Estimates, from a fitted model

ML-estimated static permittivity
SnSb4Se8 is 100
Al2CFe3O9 is 13
S4Te3Yb3 is 16
ErNi2O5 is 14
CuMo2O9Sr3 is 26
strontium barium cobalt oxide (Sr1.9Ba5.1Co6O18) is 16
zinc silver fluoride (ZnAg5F7) is 8
La3Al2.12Ga2.88SnO14 is 18
sodium cadmium iodide (NaCdI3) is 9
lutetium copper sulfide (Lu2CuS4) is 13
rubidium potassium magnesium antimonide (Rb0.4K0.6MgSb) is 12
Ca2GeSnC2S10 is 12
niobium zinc iridium oxide (Nb2ZnIrO8) is 20
bismuth yttrium vanadium oxide (Bi0.21Y0.79VO4) (space group I4_1/amd) is 15
Ho2MnFeO6 (space group P21/c) is 20
K3Ca3AsSe9O16 is 8
KTa3Te1.99Ge0.01O12 is 40
Ca0.8Mg0.2CO3 (space group R-3c) is 8
Eu4O7S3Si2 is 13
silver mercury iodide (Ag3HgI5) is 8
La2O9SiZr2 is 18
CaFeO9Ti2W is 35
BaGe3O9Ti (space group P-6c2) is 12
copper strontium tantalum oxide (CuSr4Ta4O15) is 27
lead iron oxide (Pb0.94Fe0.06O) is 25
Cd2Na5Nb3O18Si3 is 15
potassium dysprosium molybdenum oxide (K2Dy4MoO10) is 17
Rb2SeCl2O6 (space group P21/c) is 5.0
H11KO16Ta4 is 14
silver tantalum niobium oxide (AgTa0.09Nb0.91O3) is 210
F21S3Sm is 3.5
Ge0.93Sn0.07 is 17